Estimates for ideal, clean interfaces

With estimated r2SCAN+rVV10, we obtain for P3₁21 AlPO₄(0001) grown on R-3 ZnGeO₃(0001) a work of separation of 1.9 J/m².
With estimated r2SCAN+rVV10, we obtain for P4/mmm FePt(001) on F-43m GaAs(111)B (remark: this method failed a lab check: work of separation) a work of separation of 3.03 J/m².
Calculations on Im-3m Fe(100) grown on I4₁/a BaWO₄(001) with estimated r2SCAN+rVV10 (remark: this method failed a lab check: work of separation) yield a work of separation of 0.98 J/m².
Calculations on the interface between Ag(111) and SrF₂(111) (fluorite type) with estimated r2SCAN+rVV10 (remark: this method failed a lab check: a work of adhesion's change between two substrates) yield a work of separation of 0.43 J/m².
Calculations on P6/mmm AlB₂(10-11) grown on F-43m GaSb(111)A with estimated r2SCAN+rVV10 (remark: this method failed a lab check: work of separation) yield a work of separation of 1.07 J/m².
With estimated r2SCAN+rVV10, we obtain for Pmn2₁ Cu₂CdGeS₄(010) grown on P-3m1 MgI₂(01-11) a work of separation of 0.3 J/m².
With estimated r2SCAN+rVV10, we obtain for Cmcm CrB(111) grown on P6₃/mmc Co(0001) a work of separation of 4.55 J/m².
Calculations on P-4m2 Ga2AsP(100) [zincblende (110)] on F-43m ZnS(110) with estimated r2SCAN+rVV10 yield a work of separation of 1.68 J/m².